The (101̄2) face of trigonal Ca1 Cu2 Se2 (space group P3̄m1, trigonal) (from the bulk band edges) was studied in ML-hybrid DFT (HSE06), where its valence band maximum below the vacuum level equals 4.72 eV.

The (110) face of tetragonal Al2 Bi1 Sb1 (space group I4̄2d, tetragonal) (from the bulk band edges) was studied in ML-hybrid DFT (HSE06), where its valence band maximum below the vacuum level equals 4.90 eV.

Within ML-hybrid DFT (HSE06), the (100) surface of Sr2CdMoO6 (space group I4/m) (from the bulk band edges) is found to have a valence band maximum below the vacuum level of 6.98 eV.

The (001) face of orthorhombic Cl4 Hf3 O16 Pa4 Ti1 (space group Pnma, orthorhombic) (from the bulk band edges) was studied in ML-hybrid DFT (HSE06), where its valence band maximum below the vacuum level equals 8.23 eV.

The (210) face of orthorhombic Ge1 Te3 Zr1 (space group Pnma, orthorhombic) (from the bulk band edges) was studied in ML-hybrid DFT (HSE06), where its valence band maximum below the vacuum level equals 5.00 eV.

Within ML-hybrid DFT (HSE06), the (101̄0) face of hexagonal Ca8 N6 Ni1 (space group P6₃/mcm, hexagonal) (from the bulk band edges) is found to have a valence band maximum below the vacuum level of 3.06 eV.

The (001) face of orthorhombic Ir1 O3 Sc1 (space group Pnma, orthorhombic) (from the bulk band edges) was studied in ML-DFT (r2SCAN), where its valence band maximum below the vacuum level equals 4.78 eV.

Within ML-hybrid DFT (HSE06), the (120) surface of BaCa2As2 (space group Amm2) (from the bulk band edges) is found to have a valence band maximum below the vacuum level of 3.39 eV.

Within ML-r²SCAN+rVV10, the (010) face of monoclinic Mg2 P4 Si1 Sn1 (space group Pc, monoclinic) (from the bulk band edges) is found to have a valence band maximum below the vacuum level of 5.60 eV.

The (130) surface of ZnGeAs2 (space group Pna21) (from the bulk band edges) was studied in ML-DFT (r2SCAN), where its valence band maximum below the vacuum level equals 4.96 eV.

The (101) face of orthorhombic As3 Ca1 K1 Na1 Ta1 (space group Pnma, orthorhombic) (from the bulk band edges) was studied in ML-hybrid DFT (HSE06), where its valence band maximum below the vacuum level equals 3.38 eV.

Within ML-hybrid DFT (HSE06), the (010) face of monoclinic Cr1 Na1 P2 S7 (space group C2, monoclinic) (from the bulk band edges) is found to have a valence band maximum below the vacuum level of 6.85 eV.

The (01-1) surface of CuHfBr6 (space group P-1) (from the bulk band edges) was studied in ML-DFT (r2SCAN), where its valence band maximum below the vacuum level equals 6.95 eV.

Within ML-r²SCAN+rVV10, the (011̄2) face of rhombohedral Dy1 N2 Tl1 (space group R3̄m, rhombohedral) (from the bulk band edges) (remark: 4f levels left out) is found to have a valence band maximum below the vacuum level of 4.49 eV.

The (210) face of orthorhombic strontium tetrafluoroberyllate (space group Pnma, orthorhombic) (from the bulk band edges) was studied in ML-DFT (r2SCAN), where its valence band maximum below the vacuum level equals 9.49 eV.

The (110) face of cubic Cd4 O7 Te1 (space group F4̄3m, cubic) (from the bulk band edges) was studied in ML-DFT (r2SCAN), where its valence band maximum below the vacuum level equals 6.05 eV.

The (01-12) surface of NaLi3BaB6O12 (space group R-3) (from the bulk band edges) was studied in ML-hybrid DFT (HSE06), where its valence band maximum below the vacuum level equals 6.99 eV.

The (010) face of monoclinic Ge1 Te6 Y2 Zr1 (space group Cm, monoclinic) (from the bulk band edges) was studied in ML-DFT (r2SCAN), where its valence band maximum below the vacuum level equals 5.10 eV.

Within ML-hybrid DFT (HSE06), the (101̄1) face of hexagonal Hg4 S3 Sb4 Se9 Tl4 (space group P6₃/m, hexagonal) (from the bulk band edges) is found to have a valence band maximum below the vacuum level of 5.51 eV.

Within ML-hybrid DFT (HSE06), the (331) surface of LaF3 (space group Fm-3m) (from the bulk band edges) is found to have a valence band maximum below the vacuum level of 9.68 eV.

Within ML-hybrid DFT (HSE06), the (111) face of triclinic Cu1 La1 O8 W2 (space group P1̄, triclinic) (from the bulk band edges) is found to have a valence band maximum below the vacuum level of 6.30 eV.

Within ML-hybrid DFT (HSE06), the (011̄2) face of rhombohedral calcium hexafluoroplatinate(IV) (space group R3̄, rhombohedral) (from the bulk band edges) is found to have a valence band maximum below the vacuum level of 9.54 eV.

The (041) face of orthorhombic calcium scandium oxide (space group Cmcm, orthorhombic) (from the bulk band edges) was studied in ML-hybrid DFT (HSE06), where its valence band maximum below the vacuum level equals 6.80 eV.

Within ML-hybrid DFT (HSE06), the (010) face of orthorhombic Hg1 S1 Te2 Zn2 (space group Cmc2₁, orthorhombic) (from the bulk band edges) is found to have a valence band maximum below the vacuum level of 5.69 eV.

The (110) face of orthorhombic F8 Rb2 U1 (space group Imm2, orthorhombic) (from the bulk band edges) was studied in ML-DFT (r2SCAN), where its valence band maximum below the vacuum level equals 8.54 eV.

The (011) face of orthorhombic As1 Na1 Sn1 Zn1 (space group P2₁2₁2₁, orthorhombic) (from the bulk band edges) was studied in ML-hybrid DFT (HSE06), where its valence band maximum below the vacuum level equals 3.70 eV.

The (100) face of monoclinic Gd1 Rb1 S4 Sn1 (space group P2₁, monoclinic) (from the bulk band edges) was studied in ML-r²SCAN+rVV10, where its valence band maximum below the vacuum level equals 4.97 eV.

Within ML-hybrid DFT (HSE06), the (001) face of orthorhombic Nb1 P2 S8 (space group Cmce, orthorhombic) (from the bulk band edges) is found to have a valence band maximum below the vacuum level of 6.10 eV.

The (0001) surface of Ra6Y2W3O18 (space group R-3m) (from the bulk band edges) was studied in ML-DFT (r2SCAN), where its valence band maximum below the vacuum level equals 4.70 eV.

Within ML-hybrid DFT (HSE06), the (3-2-11) surface of LiCdAl3Si3O12 (space group P-3) (from the bulk band edges) is found to have a valence band maximum below the vacuum level of 9.07 eV.

The (100) surface of Sc2HfO5 (space group Cmc21) (from the bulk band edges) was studied in ML-hybrid DFT (HSE06), where its valence band maximum below the vacuum level equals 7.04 eV.

Within ML-hybrid DFT (HSE06), the (110) surface of InGeTe6MoAu (space group P42nm) (from the bulk band edges) is found to have a valence band maximum below the vacuum level of 5.10 eV.